Output of a DFT surrogate for known or invented materials.

ML-r²SCAN+rVV10 gives Au(001) on VN(001) (rock salt structure) (remark: this method failed a lab check) a work of separation of 1.57 J/m².

ML-r²SCAN+rVV10 predicts that CuZn(110) deposited on Sn-terminated Ti₂SnC(0001) (remark: this method failed a lab check) has a work of separation of 2.00 J/m².

ML-r²SCAN+rVV10 predicts that CoAl(110) deposited on VC(110) (remark: this method failed a lab check) has a work of separation of 4.29 J/m².

ML-r²SCAN+rVV10 gives TiN(001) on NiSi(210) (MnP structure) (remark: this method failed a lab check) a work of separation of 1.74 J/m².

ML-r²SCAN+rVV10 gives Mg(0001) deposited on Nb₂C(0001) (remark: this method failed a lab check) a work of separation of 2.78 J/m².

ML-r²SCAN+rVV10 predicts that NiAl(110) deposited on Mo₂N(001) (remark: this method failed a lab check) has a work of separation of 3.04 J/m².

ML-r²SCAN+rVV10 predicts that La(111) deposited on S-terminated Ti₂SC(0001) (remark: this method failed a lab check) has a work of separation of 2.95 J/m².

ML-r²SCAN+rVV10 predicts that Sb(0001) deposited on B-terminated AlB₂(0001) (remark: this method failed a lab check) has a work of separation of 0.71 J/m².

ML-r²SCAN+rVV10 gives Pd(001) on Ta2B(101) (CuAl2 structure) (remark: this method failed a lab check) a work of separation of 5.17 J/m².

ML-r²SCAN+rVV10 gives Cr(110) deposited on PdSi(111) (remark: this method failed a lab check) a work of separation of 3.61 J/m².

ML-r²SCAN+rVV10 gives Pt₃Sn(111) deposited on Mo₂C(111) (remark: this method failed a lab check) a work of separation of 3.48 J/m².

ML-r²SCAN+rVV10 gives Ir(111) deposited on corundum-structured Ga₂O₃(11−20) (remark: this method failed a lab check) a work of separation of 1.67 J/m².

ML-r²SCAN+rVV10 predicts that Pt(001) deposited on TaN-terminated Ta₂N(10−11) (remark: this method failed a lab check) has a work of separation of 4.10 J/m².

ML-r²SCAN+rVV10 predicts that Ir(001) deposited on TiSi-terminated Ti₅Si₃(0001) (remark: this method failed a lab check) has a work of separation of 5.55 J/m².

ML-r²SCAN+rVV10 gives Pd(001) deposited on B-terminated ScB₂(11−21) (remark: this method failed a lab check) a work of separation of 4.54 J/m².

ML-r²SCAN+rVV10 gives Ni(111) deposited on W₂C(101) (remark: this method failed a lab check) a work of separation of 4.27 J/m².